Estimates for ideal, clean interfaces

At the estimated r2SCAN+rVV10 level, tetragonal CuAlSe2(101)/tetragonal CuInS2(101) shows a work of separation of 1.26 J/m^2.
According to estimated r2SCAN+rVV10, monoclinic Ir4Si5(001)/cubic Pt(111) has a work of separation of 4.32 J/m^2.
According to estimated r2SCAN+rVV10, Pm-3m TiRu(110) on P42/mnm IrO2(101) has a work of separation of 5.04 J/m^2.
At the estimated r2SCAN+rVV10 level, tetragonal TiSb2(110)/tetragonal Ti5Te4(100) shows a work of separation of 1.13 J/m^2.
At the estimated r2SCAN+rVV10 level, orthorhombic LaAsTe(101)/tetragonal Ba3In2O6(001) shows a work of separation of 0.89 J/m^2.
At the estimated r2SCAN+rVV10 level, Ccce AuSn4(010) on P63/mmc Tm(0001) shows a work of separation of 2.74 J/m^2.
At the estimated r2SCAN+rVV10 level, R-3m Ti5Al2C3(0001) on Pmmn CuTe(001) shows a work of separation of 2.47 J/m^2.
At the estimated r2SCAN+rVV10 level, tetragonal Ta5Si3(211)/W(110) [Im-3m] shows a work of separation of 5.15 J/m^2.
At the estimated r2SCAN+rVV10 level, orthorhombic OsSb2(110)/monoclinic HfSe3(001) shows a work of separation of 0.43 J/m^2.
At the estimated r2SCAN+rVV10 level, the interface between CuPd(110) and Ti-terminated Ti2SnC(0001) (remark: this method has passed no lab check, and failed one on pairs that react) shows a work of separation of 4.64 J/m^2.
At the estimated r2SCAN+rVV10 level, trigonal SrZn2As2(0001)/rhombohedral Sb2Te3(0001) shows a work of separation of 0.48 J/m^2.
According to estimated r2SCAN+rVV10, the interface between Mo(110) and V2C(111) (remark: this method has passed no lab check, and failed one on pairs that react) has a work of separation of 4.52 J/m^2.
According to estimated r2SCAN+rVV10, monoclinic NbSb2(10-1)/trigonal Ta2N(0001) has a work of separation of 2.73 J/m^2.
According to estimated r2SCAN+rVV10, cubic Ca3SnO(110)/cubic ScF3(110) has a work of separation of 0.83 J/m^2.
According to estimated r2SCAN+rVV10, cubic LaZn(111)/cubic YAg(110) has a work of separation of 1.88 J/m^2.
At the estimated r2SCAN+rVV10 level, tetragonal Zr3Te(110)/tetragonal TiAl(001) shows a work of separation of 4.01 J/m^2.